Surrogate-model predictions

When face-centered cubic Pb (111)/tetragonal PbTiO₃ (210) is calculated with ML-predicted r2SCAN+rVV10 (remark: this method failed a lab check: work of separation), the work of separation per unit area is 0.8 J/m2. We ran ML-predicted r2SCAN+rVV10 on Fm-3m NdN(100) on Pa-3 PtP2(100) and found that its work of separation per unit area is 1.7 J/m2.